Learned estimates of DFT results for possibly hypothetical materials (not calculations).

Q: What does ML-r²SCAN+rVV10 with HSE06 band edges give for a Fm$\bar{3}$m Rb$_{2}$O (110)/P6$_{3}$/mmc WSe$_{2}$ (0001) junction?
A: The valence offset (film less substrate) is 0.53 eV.